At the ML-r2SCAN+rVV10 with HSE06 band edges level, a film of hexagonal ZnS (0001)B [4H polytype] on Ge (111) shows a VBM of ZnS relative to Ge of -2.04 eV.